Within ML-DFT (r2SCAN), Au1 Be5 Pd3 Si3 (space group P4mm) is found to have an energy of formation of -0.25 eV/atom.
S4 Sc2 Sr1 (space group Cmcm) was studied in ML-DFT (r2SCAN), where its energy of formation equals -2.29 eV/atom.
Within ML-DFT (r2SCAN), K5NaO2Cl2 (space group Amm2) is found to have an energy of formation of -1.62 eV/atom.
Rh2Li2BaAs2 (space group R-3m) was studied in ML-HSE06+D3, where its energy of formation equals -0.76 eV/atom.